Estimates for ideal, clean interfaces

At the estimated r2SCAN+rVV10 level, the P6_3/mmc Ta4AlC3(0001)/Im-3m Ta(111) interface shows a work of separation of 4.33 J/m².
According to estimated r2SCAN+rVV10, the P4_2/mnm IrO2(101)/F-43m SiC(100) interface (remark: this method failed a lab check: work of separation) has a work of separation of 5.38 J/m².
At the estimated r2SCAN+rVV10 level, the R-3m PdCoO2(0001)/Pnma BaBr2(001) interface (remark: this method failed a lab check: work of separation) shows a work of separation of 1.22 J/m².
According to estimated r2SCAN+rVV10, the Fm-3m Ni(110)/P4mm BaTiO3(110) interface (remark: this method failed a lab check: work of separation) has a work of separation of 1.41 J/m².